Learned estimates of DFT results for materials that may not exist (not calculations)

Crystal & Space group & Case & Theory & Remark & Result \\
\hline
YAl$_{0.5}$Sc$_{0.5}$O$_{3}$/lanthanum gallate heterojunction (substrate: SrTiO$_{3}$(001)) & - & - & an ML model of a dielectric-dependent hybrid + SOC & this method failed a lab check & conduction band step from YAl$_{0.5}$Sc$_{0.5}$O$_{3}$ to LaGaO$_{3}$ -1.09 eV \\
ScTi$_{2}$Co$_{3}$ & P4/mmm, tetragonal & - & ML-r2SCAN meta-GGA & - & predicted energy band gap 0.00 eV \\
MgZr$_{4}$O$_{8}$ & C2/m, monoclinic & - & ML-r2SCAN+U & - & formation energy per atom -3.35 eV per atom \\
K$_{3}$Fe$_{3}$Bi$_{2}$AsF$_{18}$ & Cc, monoclinic & - & ML-r2SCAN+U+rVV10 & - & predicted energy band gap 2.40 eV \\
amorphous Ti70Hf18Ba12 oxide & - & - & ML-r2SCAN meta-GGA & a learned potential made the glass & static dielectric constant 24.6 \\
Mg$_{3}$Pd$_{4}$Si & I4/mmm, tetragonal & - & ML-r2SCAN meta-GGA & - & formation energy per atom -0.66 eV per atom \\
FrSb$_{2}$ & C2/m, monoclinic & - & ML-r2SCAN and r2SCAN+rVV10 & - & optical permittivity ε$_{opt}$ 8.1 \\
N$_{8}$O & Cm, monoclinic & - & ML-r2SCAN meta-GGA & - & isotopically pure average lattice thermal conductivity at 300 K (r2SCAN, BTE) 1.73 W/(m·K) \\
Mg$_{2}$La/beryllium telluride (110) metal-semiconductor junction & - & - & ML-r2SCAN meta-GGA & - & interface energy per unit area -1.15 J m⁻² \\
silicon/amorphous Al$_{0.6}$Sn$_{0.4}$O$_{1.7}$ interface & - & - & ML-r2SCAN with hybrid band edges & a learned potential made the glass; this method failed a lab check & conduction band step from Si to Al$_{0.6}$Sn$_{0.4}$O$_{1.7}$ -0.32 eV \\
GeSiO$_{4}$ & P3$_{1}$21, trigonal & substitutional C on the O site & ML-HSE06 hybrid DFT & further charges may be stable & acceptor level (0/-) above E$_{v}$ 4.67 eV \\
gallium nitride/amorphous Y$_{0.8}$Sr$_{0.2}$O$_{1.2}$N$_{0.13}$ interface & - & - & ML-r2SCAN with hybrid band edges & a learned potential made the glass; this method failed a lab check & conduction band step from GaN to Y$_{0.8}$Sr$_{0.2}$O$_{1.2}$N$_{0.13}$ 1.23 eV \\
BaO & P6$_{3}$/mmc, hexagonal & substitutional Br on the O site & ML-HSE06 hybrid DFT & further charges may be stable & donor level (+/0) above E$_{v}$ 3.81 eV \\
KTlHfTe3 & P21/m & interstitial Te & ML-r2SCAN+rVV10 with HSE06 band edges & further charges may be stable & donor level (+/0) above E$_{v}$ 0.11 eV \\
thallium(0001)/cubic perovskite-structured potassium magnesium fluoride (110) interface & - & - & ML-r2SCAN+rVV10 & this method failed a lab check & interface separation energy 0.32 J m⁻² \\
W(110) on LaAlO3(10−10) (rhombohedral perovskite structure) & - & - & ML-r2SCAN+rVV10 & this method failed a lab check & interface separation energy 1.58 J m⁻² \\
(102) SrAu$_{3}$Ti$_{4}$ surface & P4/mmm, tetragonal & - & an ML model of the study of adsorption in HSE06+D4 (starting from r2SCAN's structures) & - & adsorption energy E$_{ads}$ of OH calculated using HSE06 with the D4 dispersion correction -2.46 eV \\
P63/mmc InSe(0001) on P31c Ge3N4(10-10) & - & - & ML-r2SCAN+rVV10 & this method failed a lab check & work of separation per unit area 0.49 J m⁻² \\
HfMn$_{4}$Ge$_{6}$ & Pbcn, orthorhombic & - & ML-r2SCAN meta-GGA & - & plasma energy ħω_p 1.65 eV \\
interface between Zn$_{3}$Au and amorphous zirconia & - & - & ML-r2SCAN meta-GGA & a learned potential made the glass; this method failed a lab check & EWF 3.97 eV \\
non-crystalline Sb$_{22}$Se$_{24}$Sn$_{6}$Te$_{48}$ & - & - & ML-r2SCAN with HSE06's shift & a learned potential made the glass; this method failed a lab check & predicted Tauc bandgap E$_{g}$ 0.63 eV \\
Ti4CoAg & P4/mmm & - & ML-r2SCAN meta-GGA & - & plasma energy ħω_p 3.24 eV \\
non-crystalline Ba$_{0.43}$Si$_{0.37}$P$_{0.2}$O$_{1.67}$ & - & - & ML-r2SCAN with HSE06's shift & a learned potential made the glass; this method failed a lab check & predicted Tauc bandgap E$_{g}$ 6.29 eV \\
Mg$_{3}$RhPd$_{2}$Al$_{3}$ & P$\bar{6}$2m, hexagonal & - & ML-r2SCAN meta-GGA & - & plasma energy ħω_p 5.11 eV \\